Machine-learning estimates, not calculations

## wurtzite gallium(III) nitride (P63mc), Cd_Ga–Na_Ga complex
estimated HSE06 results
remark: shallow levels aren't counted
trap depth E_c − E_t (0/1-): 2.44 eV

## monoclinic zirconium dioxide, Ba_Zr–Sr_Zr complex
surrogate HSE06 results
remark: shallow levels aren't counted
trap depth E_c − E_t (0/2-): 3.62 eV

## sinoite (disilicon dinitride oxide), C_Si–Na_Si complex
ML-predicted HSE06 results
remark: shallow levels aren't counted
trap depth E_c − E_t (1+/0): 5.8 eV

## zincblende Si0.5Ge0.5 (F-43m), N_Ge–Zr_Si complex, compositionally ordered alloy
ML-predicted HSE06 results
remark: shallow levels aren't counted
trap depth E_c − E_t (0/1-): 0.45 eV

## anatase titania, Mn_Ti–Mn_Ti complex
ML-predicted HSE06 results
remark: shallow levels aren't counted
trap depth E_c − E_t (1+/0): 2.39 eV

## zinc-blende ZnSe (F-43m), Li on Zn's site next to Si on Zn's site
ML-HSE06 results
remark: shallow levels aren't counted
trap depth E_c − E_t (1+/1-): 0.06 eV

## diamond cubic silicon (Fd-3m), Mg_Si–Fe_i complex
surrogate HSE06 results
remark: shallow levels aren't counted
trap depth E_c − E_t (1+/0): 0.91 eV

## wurtzite aluminum nitride, C_N–Cr_i complex
ML-predicted HSE06 results
remark: shallow levels aren't counted
trap depth E_c − E_t (2+/1+): 4.32 eV

## theta-Al2O3 (C2/m), Ga on Al's site next to Sr on Al's site
ML-HSE06 results
remark: shallow levels aren't counted
trap depth E_c − E_t (1+/0): 5.88 eV

## bixbyite In2O3 (Ia-3), I on O's site next to S on O's site
ML-HSE06 results
remark: shallow levels aren't counted
trap depth E_c − E_t (7+/5+): 2.23 eV

## c-boron nitride, Na_B–S_N complex
ML-HSE06 results
remark: shallow levels aren't counted
trap depth E_c − E_t (1+/0): 4.64 eV

## monoclinic HfO2 (P21/c), Lu on Hf's site next to Mg on Hf's site
ML-HSE06 results
remark: shallow levels aren't counted
trap depth E_c − E_t (1-/3-): 4.01 eV

## beta-Ga2O3 (C2/m), S on O's site next to Si on O's site
ML-HSE06 results
remark: shallow levels aren't counted
trap depth E_c − E_t (0/2-): 0.29 eV

## magnesia (MgO) (Fm-3m), C_O–Ca_Mg complex
estimated HSE06 results
remark: shallow levels aren't counted
trap depth E_c − E_t (1+/0): 4.09 eV

## 4H-silicon carbide, P_Si–V_C complex
ML-HSE06 results
remark: shallow levels aren't counted
trap depth E_c − E_t (0/1-): 0.85 eV

## alpha-quartz silicon dioxide, P_O–Re_Si complex
surrogate HSE06 results
remark: shallow levels aren't counted
trap depth E_c − E_t (1-/2-): 0.45 eV